# ML estimates (not simulated directly)

Task: estimate the ML-GW (G0W0 from HSE06) result for SnAg2SeO2 in Imm2, No. 44.
Answer: estimated Eg 1.04 eV